Surrogate-model predictions

Compound  Functional  Remark  Work of separation [J/m²]
P4$_{2}$/mnm Ti$_{2}$N(110)/Pm-3m Sr$_{3}$SnO(100) stack  surrogate r2SCAN+rVV10  -  2.02
R-3m Pt$_{2}$Te$_{3}$(0001)/P2/c YTaO$_{4}$(010) stack  surrogate r2SCAN+rVV10  this method failed a lab check: work of separation  0.38
Fm-3m PbSe(111)/Pm-3m Na$_{3}$OCl(100) stack  surrogate r2SCAN+rVV10  -  0.82
Fd-3m ZnAl$_{2}$S$_{4}$(111)/R-3m RbHoSe$_{2}$(0001) stack  surrogate r2SCAN+rVV10  -  0.82
C2/m TiO(201)/P4/mbm V$_{3}$B$_{2}$(201) stack  surrogate r2SCAN+rVV10  -  3.33
Cmcm Zr$_{3}$AlN(021)/Pm-3m LuPd(100) stack  surrogate r2SCAN+rVV10  -  3.45
Pb(111) on IrO2(110) (rutile structure)  surrogate r2SCAN+rVV10  this method has passed no lab check, and failed one on pairs that react  1.77
Fm-3m Cs$_{2}$TeBr$_{6}$(100)/I4$_{1}$/amd In$_{2}$S$_{3}$(001) stack  surrogate r2SCAN+rVV10  -  0.26
P42/mnm IrO2(110) on P63/mmc AuSn(10-11)  surrogate r2SCAN+rVV10  -  2.35
P-6m2 MoP(10-11) on Cmcm Hf3AlN(010)  surrogate r2SCAN+rVV10  -  5.01
I4/m Ti$_{4}$O$_{5}$(101)/R-3m Ba$_{2}$NF(0001) stack  surrogate r2SCAN+rVV10  this method failed a lab check: work of separation  1.49
Cu(111) on SrMoO4(112) (scheelite structure)  surrogate r2SCAN+rVV10  this method failed a lab check: a work of adhesion's change between two substrates  0.7
Fm-3m Pt(110)/Pnma LaLuO$_{3}$(001) stack  surrogate r2SCAN+rVV10  this method failed a lab check: work of separation  2.03
Im-3m Cr(110)/F-43m InAs(100) stack  surrogate r2SCAN+rVV10  this method failed a lab check: work of separation  2.27
P6$_{3}$/mmc ZrNi$_{3}$(0001)/F-43m AlP(111)B stack  surrogate r2SCAN+rVV10  this method failed a lab check: work of separation  2.61
Fm-3m ZrN(100) on Fm-3m CaF2(110)  surrogate r2SCAN+rVV10  this method failed a lab check: work of separation  0.93
Pm-3m TiIr3(100) on I-42d ZnSnP2(110)  surrogate r2SCAN+rVV10  this method failed a lab check: work of separation  3.69
Fm-3m YSe(100)/Pmmn Cu$_{3}$Al(021) stack  surrogate r2SCAN+rVV10  -  1.87
Fm-3m Al(111)/R-3m Bi$_{2}$Te$_{2}$S(0001) stack  surrogate r2SCAN+rVV10  this method failed a lab check: work of separation  0.44
Fm-3m Ag(110)/R-3m KLaO$_{2}$(0001) stack  surrogate r2SCAN+rVV10  this method failed a lab check: work of separation  0.34
C2/c SrGa$_{4}$O$_{7}$(110)/R-3m RbLaO$_{2}$(10-14) stack  surrogate r2SCAN+rVV10  -  1.47
P-6m2 LiPd(0001)/Immm K$_{2}$PtS$_{2}$(001) stack  surrogate r2SCAN+rVV10  this method failed a lab check: work of separation  0.51
Pbam Y$_{4}$C$_{5}$(100)/Pnma PtGe(011) stack  surrogate r2SCAN+rVV10  -  2.27
Pm-3m Pd3Sn(100) on Fm-3m SrF2(110)  surrogate r2SCAN+rVV10  this method failed a lab check: work of separation  0.55
P6/mmm LaCu$_{2}$(10-11)/P6$_{3}$/mmc Nb$_{2}$GaC(0001) stack  surrogate r2SCAN+rVV10  -  3.2
Sb(0001) deposited on HfGeO$_{4}$(112) (scheelite structure)  surrogate r2SCAN+rVV10  this method failed a lab check: a work of adhesion's change between two substrates  0.42
P63/mmc Cd(10-11) on Fm-3m LiF(100)  surrogate r2SCAN+rVV10  this method failed a lab check: work of separation  0.31
I4/mmm Ba$_{3}$In$_{2}$O$_{6}$(001)/Pm-3m UO$_{3}$(100) stack  surrogate r2SCAN+rVV10  -  1.23
P6/mmm VB$_{2}$(10-12)/Pm-3n V$_{3}$Si(100) stack  surrogate r2SCAN+rVV10  -  4.5
Na(110) deposited on MgO(110) (rock salt structure)  surrogate r2SCAN+rVV10  this method failed a lab check: a work of adhesion's change between two substrates  1.08
Im-3m K(111)/P-3m1 AgScSe$_{2}$(0001) stack  surrogate r2SCAN+rVV10  this method failed a lab check: work of separation  1.21
P213 PtAl(100) on Fm-3m PbSe(100)  surrogate r2SCAN+rVV10  this method failed a lab check: work of separation  1.07